Surrogate-model predictions

With ML-r²SCAN+rVV10, we obtain for orthorhombic NbB(111) on top of cubic YPt₂(110) a work of separation of 4.5 J/m².